C12H18BBrN3P [P-1, #2] by ML-DFT-r2SCAN → high-frequency dielectric constant ε∞ (r2SCAN) 2.8
Ba2CdTeO6 [P21/c, #14] by ML-DFT-r2SCAN → high-frequency dielectric constant ε∞ 4.1
mercury gallium selenide (HgGa2Se4) [I-4, #82] by ML-DFT-r2SCAN → high-frequency dielectric constant ε∞ 7.5
LiInBr4 [P-42c, #112] by ML-DFT-HSE06 → high-frequency dielectric constant ε∞ 3.1
yttrium sulfide (Y2S3) [P3m1, #156] by ML-DFT-HSE06 → high-frequency dielectric constant ε∞ 5.5
AgCuSb2S4 [C2/c] by ML-r2SCAN and PBEsol+U → high-frequency dielectric constant ε∞ 12
ordered BaZr0.75Ti0.25O3 [I4mm, #107] by ML-DFT-HSE06 → high-frequency dielectric constant ε∞ 4.4
Cu2ZrSe2S [C2/m, #12] by ML-DFT-HSE06 → high-frequency dielectric constant ε∞ 8
LiLaSe2 [R-3m, #166] by ML-DFT-HSE06 → high-frequency dielectric constant ε∞ 5.9
Al2Ti5Cr4O21 [C2, #5] by ML-DFT-HSE06 → high-frequency dielectric constant ε∞ 5.9
Sr2HgAlO4F [Fmmm, #69] by ML-DFT-r2SCAN → high-frequency dielectric constant ε∞ 3.6
bismuth bromide (BiBr3) [Cmcm, #63] by ML-DFT-r2SCAN → high-frequency dielectric constant ε∞ 5.4